Predictions of a model fitted to DFT for materials that may not exist (not calculations)

With ML-r2SCAN with HSE06 band edges, we obtain for nitrogen at the antimony position in half-Heusler RuSbTa (remark: further charges may be stable) a (+/0) level relative to the valence band maximum of 0.28 eV.

Calculations on copper at the magnesium position in triclinic MgSO3·5H2O in P-1 with ML-hybrid DFT (HSE06) (remark: further charges may be stable) yield a (+/0) level relative to the valence band maximum of 0.68 eV.

Calculations on an interstitial hydrogen atom in cubic Cd4Se3Te in P-43m with ML-hybrid DFT (HSE06) (remark: further charges may be stable) yield a (+/0) level relative to the valence band maximum of 1.39 eV.

Calculations on selenium at the antimony position in trigonal AgS6SbTe in P-31c with ML-r2SCAN with HSE06 band edges (remark: further charges may be stable) yield a (+/0) level relative to the valence band maximum of 0.51 eV.